Machine-learning estimates, not calculations

| Formula | Method | Remark | Work of interfacial separation [J m-2] |
|---|---|---|---|
| Rh(100) (Fm3̄m) deposited on Ag₂ZnSnS₄(001) (I4̄2m) | ML-predicted r²SCAN+rVV10 | this method failed a lab check: work of separation | 2.1 |
| CuS₂(110) (Pa3̄) deposited on Hf₅Ge₃(101̄0) (P6₃/mcm) | ML-predicted r²SCAN+rVV10 | - | 4.51 |
| WN(0001) (P6̄m2) deposited on BaMg₂As₂(0001) (P3̄m1) | ML-predicted r²SCAN+rVV10 | this method failed a lab check: work of separation | 2.19 |
| V₆Si₅(010) (Ibam) deposited on Ti(101̄0) (P6₃/mmc) | ML-predicted r²SCAN+rVV10 | - | 4.81 |
| ZrRu(110) (Pm3̄m) deposited on ScNi₂(110) (Fd3̄m) | ML-predicted r²SCAN+rVV10 | - | 3.9 |
| Ta₅Si₃(101) (I4/mcm) deposited on K₂SO₄(100) (Pnma) | ML-predicted r²SCAN+rVV10 | this method failed a lab check: work of separation | 0.91 |
| Ga₂AsP(001) (P4̄m2) [zincblende (100)] deposited on Bi₂GeO₅(100) (Cmc2₁) | ML-predicted r²SCAN+rVV10 | - | 1.53 |
| BaPbO₃(100) (Imma) deposited on CdZnTe₂(100) (P4̄m2) [zincblende (110)] | ML-predicted r²SCAN+rVV10 | - | 1.17 |
| Immm Nb3B4(001) on I4/mmm Pt2Si(100) | ML-predicted r²SCAN+rVV10 | - | 3.98 |
| PdHg(101) (P4/mmm) deposited on Pr₂O₃(011̄1) (P3̄m1) | ML-predicted r²SCAN+rVV10 | this method failed a lab check: work of separation | 0.99 |
| ScSb(100) (Fm3̄m) deposited on NbSe₂(0001) (P6₃/mmc) | ML-predicted r²SCAN+rVV10 | - | 0.57 |
| P41212 SiO2(101) on Cmcm Ca3VN3(010) | ML-predicted r²SCAN+rVV10 | - | 2.37 |
| TiNiSn(110) (F4̄3m) deposited on Cs₂HgO₂(001) (I4/mmm) | ML-predicted r²SCAN+rVV10 | - | 0.47 |
| Xe(111) (Fm3̄m) deposited on Y₃TaO₇(110) (C222₁) | ML-predicted r²SCAN+rVV10 | - | 0.24 |
| Nb₃Ge(111) (Pm3̄n) deposited on WS₂(0001) (P6₃/mmc) | ML-predicted r²SCAN+rVV10 | this method failed a lab check: work of separation | 1.17 |
| P63/mcm Zr5Al3C(10-10) on P63/mmc Hf(0001) | ML-predicted r²SCAN+rVV10 | - | 3.53 |